Machine-learning estimates, not calculations

ML-r²SCAN+rVV10 gives Fd-3m PrPt2(110) on Pnma PtGe(101) a work of separation W_sep of 2.92 J/m².
ML-r²SCAN+rVV10 gives the ZrB2 (10-11)/CoGa3 (001) interface a work of separation W_sep of 3.2 J/m².
ML-r²SCAN+rVV10 predicts that the SrAgP (10-14)/BaHCl (101) interface has a work of separation W_sep of 0.87 J/m².
ML-r²SCAN+rVV10 predicts that the Co2Si (100)/PdTe (0001) interface has a work of separation W_sep of 3.15 J/m².
ML-r²SCAN+rVV10 predicts that Fm-3m DyH2(111) on Pmn21 AgCd2GaS4(110) (remark: this method failed a lab check: work of separation) has a work of separation W_sep of 1.21 J/m².
ML-r²SCAN+rVV10 gives a RuAl (110) coating on TiO2 (001) (anatase type) (remark: this method failed a lab check: a work of adhesion's change between two substrates) a work of separation W_sep of 1.57 J/m².
ML-r²SCAN+rVV10 gives a Ca (111) coating on scheelite-type HfGeO4 (112) (remark: this method failed a lab check: a work of adhesion's change between two substrates) a work of separation W_sep of 2.65 J/m².
ML-r²SCAN+rVV10 predicts that I4/mmm Sr3Ti2O7(001) on Fd-3m Si(110) has a work of separation W_sep of 1.26 J/m².
ML-r²SCAN+rVV10 predicts that Pbcn V2C(010) on I4/mcm AgAuF4(101) (remark: this method failed a lab check: work of separation) has a work of separation W_sep of 3.95 J/m².
ML-r²SCAN+rVV10 gives the ErMg (100)/Hf2Ge (112) interface a work of separation W_sep of 2.79 J/m².
ML-r²SCAN+rVV10 predicts that the Au (100)/Be (10-10) interface has a work of separation W_sep of 3.02 J/m².
ML-r²SCAN+rVV10 gives the Ni (111)/Ba2ZnBi2 (011) interface (remark: this method failed a lab check: work of separation) a work of separation W_sep of 1.76 J/m².
ML-r²SCAN+rVV10 gives the LaYO3 (100)/MgO (100) interface a work of separation W_sep of 0.9 J/m².
ML-r²SCAN+rVV10 predicts that I4/m Ti5Se4(110) on C2/c ZrMo2O8(20-1) (remark: this method failed a lab check: work of separation) has a work of separation W_sep of 1.56 J/m².
ML-r²SCAN+rVV10 predicts that P63/mmc Nb2GaC(0001) on Cmcm BaPd(010) has a work of separation W_sep of 2.03 J/m².
ML-r²SCAN+rVV10 gives the TiB (101)/Ba2ZrO4 (001) interface (remark: this method failed a lab check: work of separation) a work of separation W_sep of 1.52 J/m².
ML-r²SCAN+rVV10 predicts that the TaNi2 (110)/InS (010) interface (remark: this method failed a lab check: work of separation) has a work of separation W_sep of 2.72 J/m².
ML-r²SCAN+rVV10 gives the Mg (0001)/Pb (111) interface a work of separation W_sep of 1.12 J/m².
ML-r²SCAN+rVV10 gives the CaI2 (0001)/CaF2 (110) interface a work of separation W_sep of 0.21 J/m².
ML-r²SCAN+rVV10 predicts that the tetragonal BaTiO3 (110)/BaSnO3 (110) interface has a work of separation W_sep of 3.1 J/m².
ML-r²SCAN+rVV10 predicts that the cubic ZnS (110)/ZnPdF6 (0001) interface has a work of separation W_sep of 0.5 J/m².
ML-r²SCAN+rVV10 gives Fm-3m Ir(100) on P42/mnm Bi2MgO6(100) (remark: this method failed a lab check: work of separation) a work of separation W_sep of 3.47 J/m².
ML-r²SCAN+rVV10 predicts that the YH2 (110)/Nb3Pt (110) interface has a work of separation W_sep of 2.72 J/m².
ML-r²SCAN+rVV10 predicts that a Cu (001) coating on Sr-terminated orthorhombic perovskite-type SrZrO3 (010) (remark: this method failed a lab check: a work of adhesion's change between two substrates) has a work of separation W_sep of 1.03 J/m².